Y₃TaO₇ (100) [C222₁] on top of SrF₂ (111) [Fm3̄m] | ML-r²SCAN+rVV10 | potential step due to the interface dipole: -0.46 eV
I-42m Cu2ZnSiTe4(001) on Pnma LaRhO3(110) | ML-r²SCAN+rVV10 | potential step due to the interface dipole: 0.64 eV
Cmcm ZrSi2(001) on P3221 SiO2(10-10) | ML-r²SCAN+rVV10 | potential step due to the interface dipole: -1.52 eV
Ge₂As₂Te₅ (0001) [P3̄m1] on top of SiO₂ (101̄1) [P3₂21], coincidence cell 2 | ML-r²SCAN+rVV10 | potential step due to the interface dipole: -2.32 eV
P (010) [Cmce] on top of Ba₃In₂O₆ (001) [I4/mmm] | ML-r²SCAN+rVV10 | potential step due to the interface dipole: 0.59 eV
ZnGa₂O₄ (110) [Fd3̄m] on top of BiOF (001) [P4/nmm] | ML-r²SCAN+rVV10 | potential step due to the interface dipole: 1.23 eV
Pnma Sr2Sn(100) on Pnma YF3(010) | ML-r²SCAN+rVV10 | potential step due to the interface dipole: -0.13 eV
Bi₂O₃ (101̄) [P2₁/c] on top of Cu₃VSe₄ (110) [P4̄3m], coincidence cell 2 | ML-r²SCAN+rVV10 | potential step due to the interface dipole: -0.73 eV
CaGe₂O₅ (010) [P1̄] on top of GaSb (110) [F4̄3m] | ML-r²SCAN+rVV10 | potential step due to the interface dipole: -0.06 eV
La₄O₄Se₃ (110) [Amm2] on top of AgInTe₂ (110) [I4̄2d] | ML-r²SCAN+rVV10 | potential step due to the interface dipole: -0.91 eV
SrHfO₃ (010) [Pnma] on top of SiO₂ (101̄0) [P3₂21] | ML-r²SCAN+rVV10 | potential step due to the interface dipole: -2.79 eV
Al (111) [Fm3̄m] on top of GdNbO₄ (110) [C2/c] | ML-r²SCAN+rVV10 | potential step due to the interface dipole: 2.04 eV
NaBr (110) [Fm3̄m] on top of GeTe (110) [Fm3̄m] | ML-r²SCAN+rVV10 | potential step due to the interface dipole: -0.42 eV
RbO (011) [Immm] on top of SrCO₃ (101) [Pnma] | ML-r²SCAN+rVV10 | potential step due to the interface dipole: -0.74 eV
HgCdTe₂ (001) [P4̄m2] [zincblende (100)] on top of SiO₂ (101) [P4₁2₁2] | ML-r²SCAN+rVV10 | potential step due to the interface dipole: -2.65 eV
InGaO₃ (0001) [P6₃/mmc] on top of PbS (100) [Fm3̄m] | ML-r²SCAN+rVV10 | potential step due to the interface dipole: 0.45 eV